1. monoclinic InH14PtC14O (No. 4): ML-hybrid DFT (HSE06) estimated band gap 2.20 eV
2. Zr0.67Ge0.33 amorphous alloy: ML-r²SCAN+rVV10 (remark: a learned potential made the glass) formation energy -0.56 eV/atom
3. KSn(B2O4)F (P21/c), (100) surface, from the bulk band edges: ML-r²SCAN+rVV10 ionization energy 5.37 eV
4. Zn10H20CdN10O10 (P-1): ML-r²SCAN+rVV10 hole mass 5.8 m_e
5. a-Si0.47B0.29Ti0.24O1.855: ML-DFT (r2SCAN) (remark: a learned potential made the glass) static dielectric constant 5.64
6. hexagonal Sr3Al5 (No. 194): ML-DFT (PBEsol) phonon-limited resistivity at 300 K 61 μΩ cm
7. monoclinic Si13H15ClTa2O (No. 4): ML-r²SCAN+rVV10 hole mass 3.5 m_e
8. MgF2(110)/polar orthorhombic ZrO2(100) heterojunction, fit 2: ML-r²SCAN+rVV10 with HSE06 band edges valence offset (film less substrate) -2.41 eV
9. orthorhombic IrZn (No. 62): ML-DFT (r2SCAN) (remark: without LO-TO splitting) top optical phonon 236 cm-1
10. Ir(111) contact on cubic CdSe(110): ML-r²SCAN+rVV10 with HSE06 band edges (remark: this method failed a lab check) electron barrier -0.29 eV
11. P-6m2 TaN(10-11) on Immm Sr2PdO3(001): ML-r²SCAN+rVV10 with HSE06 band edges (remark: this method failed a lab check) electron barrier 0.43 eV
12. AlSb–AlSb heterointerface, strained to In0.0625Ga0.9375Sb (110): ML-HSE06 + SOC (remark: this method failed a lab check) electron barrier from the first layer into the second 0.00 eV